crystal	symmetry	functional	result
Tm2W2N3(100) surface	C2/m	ML-RPBE	adsorption energy of CO by RPBE -1.73 eV
Ni with Zn in solid solution (600 K)	-	ML-DFT-r2SCAN	free energy of segregation to grain boundaries -0.17 eV